Estimated by a model fitted to DFT

Formula, Functional, Remark, Work per unit area to separate the interface into two free surfaces [J m⁻²]
P4/nmm ZrS(001) on Im-3m W(110), estimated r²SCAN+rVV10, -, 2.1
Pnma Ni2Si(001) on Pnma ThS2(011), estimated r²SCAN+rVV10, this method failed a lab check: work of separation, 1.7